Neural-network predictions for known or invented materials (not first-principles results)

- Y4C5(100)/rhombohedral MoS2(0001) contact: ML-r²SCAN+rVV10 with HSE06 band edges (remark: this method failed a lab check) electron barrier 0.48 eV
- SiSeTe3(10-14) surface (space group R-3, rhombohedral), from the bulk band edges: ML-r²SCAN+rVV10 ionization potential 5.20 eV
- Sb2W4Se2O21 (space group P-62m, hexagonal): ML-HSE06+D3 energy of formation -1.59 eV per atom
- Rb4CdSb2 (space group R-3m), neutral Cd vacancy, Cd-rich: ML-DFT (r2SCAN) defect formation energy 1.53 eV
- PtSiO4 (space group R-3m, rhombohedral): ML-hybrid DFT (HSE06) predicted band gap 3.87 eV
- CeZnB5O10 (space group P2_1/c, monoclinic), paired Ce-on-B and B-on-Ce antisites, charge: 0: ML-r²SCAN+U energy to exchange two nearby atoms 4.77 eV
- bilayer Ti5P2Se4: ML-r²SCAN+rVV10 (remark: this method failed a lab check) work of separation 0.389 J/m²
- LiAgRe2O8 (space group C2/m, monoclinic): ML-r²SCAN+rVV10 mean electron mass 3.5 electron masses
- a-Al2O3-P2O5 (33 mol% P2O5, balance Al2O3): ML-r²SCAN+rVV10 (remark: a learned potential made the glass) Young's modulus 98 GPa
- GaAs0.4375P0.5625/In0.25Al0.75As0.5625P0.4375 on GaAs(001): ML-HSE06 with spin–orbit coupling (remark: this method failed a lab check) hole barrier from the first layer into the second 0.41 eV
- Zr12As13 (space group P-3m1): ML-DFT (r2SCAN) bulk modulus 115 GPa
- Fe3Si(110)/WS2(0001) stack: ML-r²SCAN+rVV10 (remark: this method failed a lab check) work of separation 0.92 J/m²
- Cs2ZrBr6 (space group Fm-3m, cubic): ML-r²SCAN+rVV10 mean electron mass 2.31 electron masses
- Fe2YO2(BO3) (space group Pbam, orthorhombic): ML-r²SCAN+U mean electron mass 1.24 electron masses
- amorphous P2O5-doped HfO2 (14.9 mol% P2O5): ML-DFT (r2SCAN) (remark: a learned potential made the glass) static dielectric constant 13.0
- Mg8Nb3Te10Se (space group I-4, tetragonal): ML-r²SCAN+rVV10 predicted band gap 0.23 eV
- CaAg6F8 (space group R-3, rhombohedral): ML-rev-vdW-DF2 predicted band gap 0.72 eV
- LaInTe3(20-1) surface (space group C2/m, monoclinic): ML-DFT (r2SCAN) surface energy 0.21 J/m²
- CsScMo2O8 (space group P-3m1, trigonal), Zr atom occupying a Sc lattice site, Δμ at the growth limit of lowest defect ΔHf: ML-r²SCAN with HSE06 band edges (remark: further charges may be stable) formation energy with Fermi level in mid gap -0.82 eV
- AuInMoS4 (space group P2, monoclinic), neutral vacant In site, indium-rich environment: ML-r²SCAN+rVV10 defect formation energy 3.26 eV
- amorphous SiO2/HfO2 with an oxide layer of 75% Dy and 25% Po: ML-DFT (r2SCAN) (remark: a learned potential made the glass; this method failed a lab check; the HfO2 is largely crystalline) threshold shift -0.684 V
- YHf4Zr3Ta4Pd12 (space group P-3m1, trigonal): ML-DFT (r2SCAN) plasma frequency 3.52 eV
- Re6IrB3 (space group P6_3mc, hexagonal): ML-r²SCAN, from the Fermi surface mean plasma frequency 2.91 eV
- CaAg2HfO4 (space group Pbcn): ML-r²SCANh (remark: without LO-TO splitting) top optical phonon 695 cm⁻¹